README: all listed values are machine-learned estimates of what the stated method would give and should not be cited as calculations or measurements. Some random noise has been added.

The value we adopt for the ML-r2SCAN segregation energy per atom (most stable interface position minus a position inside the semiconductor) of the Nb6C5/Si(111) interface with substitutional Mg on the Si site (remark: an idealized interface) is -3.9 eV.
The short answer is that the ML-r2SCAN segregation energy (final minus initial energy as the dopant leaves the semiconductor interior for the best interface site) for substitutional Bi at an interface site in the TaS2/Si(001) stack (remark: an idealized interface) is -1.80 eV.
Here the segregation energy (dopant energy at the best interface site minus that inside the semiconductor) for Al occupying one Si site at the buried interface of Nb2Se (relaxed from COD 2106860)-covered Si(001) (remark: an idealized interface) is given by ML-r2SCAN as -2.3 eV.
[ML-r2SCAN] The segregation energy per atom (most stable interface position minus a position inside the semiconductor) for Ge occupying one Si site in the interfacial region of Cu/Si(111) (remark: an idealized interface) is 0.2 eV.
Note that the ML-r2SCAN bulk-to-interface transfer energy (dopant energy at the best interface site minus that in the semiconductor) for an interface between SrSi and Si(110) containing an interstitial N atom (remark: an idealized interface) is about -3.5 eV.
What does ML-r2SCAN give for the dopant segregation energy (positive if the dopant prefers the semiconductor interior to every interface site) of the Cr interstitial at the CaSi/Si(110) interface (remark: an idealized interface)? -0.84 eV.
The table lists the ML-r2SCAN dopant segregation energy for one Sn atom in place of a host Si atom at the junction of NiB (relaxed from COD 9008947) and Si(110) (remark: an idealized interface) as -0.2 eV.
Within the ML-r2SCAN approximation, the best-site segregation energy for amorphous SnO2 on Si(001) with an extra vanadium atom between lattice sites at the interface (remark: an idealized interface; a learned potential made the glass) takes the value about -2.4 eV.
According to ML-r2SCAN, the interfacial segregation energy (energy at the preferred interface site, taking the semiconductor interior as zero) for Bi substituting for Ge sitting between the NiGe film and the Ge(111) surface (remark: an idealized interface) equals -1.16 eV.
We report the ML-r2SCAN dopant segregation energy (best interface site relative to the semiconductor interior, negative if the interface is preferred) for Sb on a host lattice site at the interface between Gd3Si5 and Si(110) (remark: an idealized interface) as -1.2 eV.
With exchange and correlation described by ML-r2SCAN, the segregation energy (best interface site versus semiconductor bulk, negative values favour pile-up) for the Ga_Ge substitutional defect in the interfacial region of Pd (fcc)/Ge(001) (remark: an idealized interface) is -0.5 eV.
Question: For the Lu3Si5/Ge(001) interface with an interstitial Hf atom (remark: an idealized interface), what is the segregation energy (best interface site versus semiconductor bulk, negative values favour pile-up) in ML-r2SCAN? Answer: -2.9 eV.
For the segregation energy (minimum dopant energy over interface sites minus its energy within the semiconductor) of one Sn atom in place of a host Si atom at the interface between amorphous SnO2 and Si(001) (remark: an idealized interface; a learned potential made the glass), ML-r2SCAN yields 0.1 eV.
This section concerns one S atom in place of a host Si atom sitting between the Au film and the SiGe(001) surface (remark: an idealized interface), whose solute segregation energy (energy with the dopant at its preferred interface site less that with it in the semiconductor) in ML-r2SCAN is -1.9 eV.
Here the energy of segregation (dopant at the optimal interface site minus dopant in the semiconductor) for N on the Si sublattice at the interface that Si(001) forms with Mo3Ga (relaxed from COD 4003990) (remark: an idealized interface) is given by ML-r2SCAN as -2.2 eV.
The short answer is that the ML-r2SCAN dopant segregation energy for N at an interstitial site in the interfacial region of Y5Ge3/Si(111) (remark: an idealized interface) is -3.0 eV.
